Machine-learning estimates for known or invented materials (not calculations)

With ML-r2SCAN, we obtain for monoclinic VLa₂IrO₆ (11-3) in No. 14 (from the bulk band edges) an E_vac − E_VBM of 4.06 eV. With ML-r2SCAN, we obtain for the (001) facet of monoclinic iron(III) tantalate (FeTaO₄) in No. 13 a surface energy γ of 1.14 J/m^2. Calculations on tetragonal Ca₂Al₄GeSb₃ in No. 115 with ML-r2SCAN yield a plasma frequency of 4.93 eV. Calculations on amorphous Si47Al37Ca16 oxynitride with 10% N with ML-r²SCAN+rVV10 (remark: a learned potential made the glass) yield a mass density of 2.73 g cm⁻³.